{"formula": "PrCoAl4", "sg": "Cmcm", "xc": "ML-r2SCAN+rVV10", "remark": "4f levels left out", "estimated band gap [eV]": 0.0}